Compound & Symmetry & Case & Method & κ$_{lat}$ (grain size 100 nm) [W/(m·K)] \\
\hline
FeGe$_{2}$O$_{5}$ & #15 & temperature: 300 K & ML-r²SCAN+U & 6.5 \\